## InO6Rh2Sc in P-1, (01-2) facet
ML-DFT (r2SCAN) results
IP: 4.86 eV

## S12Te2W7 in Cm, (010) facet
ML-DFT (r2SCAN) results
IP: 4.94 eV